Output of a DFT surrogate for known or invented materials.

Formula	Space group	Method	Fröhlich α (electrons)
cubic LaGeBS<sub>4</sub>	#227	ML-r2SCAN	1.97
orthorhombic MgPNS<sub>2</sub>	#36	ML-r2SCAN	1.54